{"formula": "V3Pt", "sg": "#63", "xc": "ML-r2SCAN meta-GGA", "spectral reflectance R(λ) at 650 nm [%]": 62.7}
{"formula": "Rh4Pt5Ag", "sg": "#12", "xc": "ML-r2SCAN meta-GGA", "spectral reflectance R(λ) at 650 nm [%]": 78.3}
{"formula": "TmNi2Ga2", "sg": "#139", "xc": "ML-r2SCAN meta-GGA", "spectral reflectance R(λ) at 650 nm [%]": 62.3}
{"formula": "MgInGa5Pt4", "sg": "#139", "xc": "ML-r2SCAN meta-GGA", "spectral reflectance R(λ) at 650 nm [%]": 63.8}
{"formula": "CaCu2Sb2", "sg": "#5", "xc": "ML-r2SCAN meta-GGA", "spectral reflectance R(λ) at 650 nm [%]": 47.6}
{"formula": "Ca3Pd2O7", "sg": "#139", "xc": "ML-r2SCAN meta-GGA", "spectral reflectance R(λ) at 650 nm [%]": 28.5}
{"formula": "La3YIn6Cu3Pd7", "sg": "#71", "xc": "ML-r2SCAN meta-GGA", "spectral reflectance R(λ) at 650 nm [%]": 59.8}
{"formula": "IrAg5", "sg": "#12", "xc": "ML-r2SCAN meta-GGA", "spectral reflectance R(λ) at 650 nm [%]": 67.4}
{"formula": "Ti4VFe5", "sg": "P-3m1", "xc": "ML-r2SCAN meta-GGA", "spectral reflectance R(λ) at 650 nm [%]": 52.1}
{"formula": "Y2Al2Zn15Cu6Ag2", "sg": "#166", "xc": "ML-r2SCAN meta-GGA", "spectral reflectance R(λ) at 650 nm [%]": 65.7}
{"formula": "Al7Ga3Sn3Mo", "sg": "#11", "xc": "ML-r2SCAN meta-GGA", "spectral reflectance R(λ) at 650 nm [%]": 70.3}
{"formula": "LaCu5Pt2Rh3", "sg": "#65", "xc": "ML-r2SCAN meta-GGA", "spectral reflectance R(λ) at 650 nm [%]": 61.8}
{"formula": "SrCu2Sn2", "sg": "#12", "xc": "ML-r2SCAN meta-GGA", "spectral reflectance R(λ) at 650 nm [%]": 46.9}
{"formula": "Ca2BeZn17Cr", "sg": "Fmmm", "xc": "ML-r2SCAN meta-GGA", "spectral reflectance R(λ) at 650 nm [%]": 69.8}
{"formula": "ScZn3Cd14CoAg", "sg": "#123", "xc": "ML-r2SCAN meta-GGA", "spectral reflectance R(λ) at 650 nm [%]": 73.0}
{"formula": "Y8Ag3Se4O", "sg": "R-3m", "xc": "ML-r2SCAN meta-GGA", "spectral reflectance R(λ) at 650 nm [%]": 44.2}
{"formula": "Y2Be3PdRu", "sg": "#166", "xc": "ML-r2SCAN meta-GGA", "spectral reflectance R(λ) at 650 nm [%]": 55.1}
{"formula": "La3Sn2Te", "sg": "#71", "xc": "ML-r²SCAN+rVV10", "spectral reflectance R(λ) at 650 nm [%]": 35.2}
{"formula": "Sc5Ru4Au", "sg": "#123", "xc": "ML-r2SCAN meta-GGA", "spectral reflectance R(λ) at 650 nm [%]": 43.7}
{"formula": "CuAuSb2", "sg": "Amm2", "xc": "ML-r2SCAN meta-GGA", "spectral reflectance R(λ) at 650 nm [%]": 60.5}
{"formula": "AuGe2SiAs4", "sg": "#64", "xc": "ML-r2SCAN meta-GGA", "spectral reflectance R(λ) at 650 nm [%]": 43.2}
{"formula": "BaLa3Zn4", "sg": "R-3m", "xc": "ML-r2SCAN meta-GGA", "spectral reflectance R(λ) at 650 nm [%]": 59.0}
{"formula": "CoMn2Te4", "sg": "#227", "xc": "ML-r2SCAN meta-GGA", "spectral reflectance R(λ) at 650 nm [%]": 39.8}
{"formula": "La3Co2Ir7", "sg": "#65", "xc": "ML-r2SCAN meta-GGA", "spectral reflectance R(λ) at 650 nm [%]": 63.3}
{"formula": "ordered Sr2.5Ca2.5MgPd2Pt2", "sg": "#123", "xc": "ML-r2SCAN meta-GGA", "spectral reflectance R(λ) at 650 nm [%]": 61.4}
{"formula": "NbWRhIr", "sg": "#119", "xc": "ML-r2SCAN meta-GGA", "spectral reflectance R(λ) at 650 nm [%]": 56.7}
{"formula": "Pt5InP", "sg": "P4/mmm", "xc": "ML-r2SCAN meta-GGA", "spectral reflectance R(λ) at 650 nm [%]": 60.7}
{"formula": "Ca2Pt3Si2", "sg": "#12", "xc": "ML-r2SCAN meta-GGA", "spectral reflectance R(λ) at 650 nm [%]": 51.9}
{"formula": "Y2Zn3Ga4Ru", "sg": "#139", "xc": "ML-r2SCAN meta-GGA", "spectral reflectance R(λ) at 650 nm [%]": 57.3}
{"formula": "Sr4AgZn", "sg": "#123", "xc": "ML-r2SCAN meta-GGA", "spectral reflectance R(λ) at 650 nm [%]": 70.2}
{"formula": "HoPdSi", "sg": "#186", "xc": "ML-r2SCAN meta-GGA", "spectral reflectance R(λ) at 650 nm [%]": 51.1}
{"formula": "La2Zn3RuP4", "sg": "#115", "xc": "ML-r2SCAN meta-GGA", "spectral reflectance R(λ) at 650 nm [%]": 49.0}